{"formula": "Na2Nb6Ga2O19", "sg": "P2/c", "xc": "ML-r2SCAN", "F_vib(200 K) [meV/atom]": 58.0}
{"formula": "KP4O6(N3)", "sg": "P6/mmm", "xc": "ML-r2SCAN", "F_vib(200 K) [meV/atom]": 95.4}
{"formula": "Ca3In2N4", "sg": "C2/c", "xc": "ML-r2SCAN", "F_vib(200 K) [meV/atom]": 39.2}
{"formula": "TlMo2Se2Cl7", "sg": "Imm2", "xc": "ML-r²SCAN+U+rVV10", "F_vib(200 K) [meV/atom]": 2.1}
{"formula": "Sb2AsPO10", "sg": "P1", "xc": "ML-r²SCAN+rVV10", "F_vib(200 K) [meV/atom]": 78.6}
{"formula": "Al(SeO3)Cl", "sg": "Pnma", "xc": "ML-r2SCAN", "F_vib(200 K) [meV/atom]": 60.7}
{"formula": "SrGe2", "sg": "Cmcm", "xc": "ML-r2SCAN", "F_vib(200 K) [meV/atom]": -9.9}
{"formula": "LiGaO2", "sg": "R-3m", "xc": "ML-r2SCAN", "F_vib(200 K) [meV/atom]": 62.5}
{"formula": "Ra15TiO17", "sg": "P2/m", "xc": "ML-r²SCAN+rVV10", "F_vib(200 K) [meV/atom]": 4.1}
{"formula": "SrB4O7", "sg": "Pmn21", "xc": "ML-r2SCAN", "F_vib(200 K) [meV/atom]": 115.6}
{"formula": "ZnPtO3", "sg": "R3c", "xc": "ML-r2SCAN", "F_vib(200 K) [meV/atom]": 57.3}
{"formula": "Ba3MgAg7PtO14", "sg": "Pca21", "xc": "ML-r2SCAN", "F_vib(200 K) [meV/atom]": 32.8}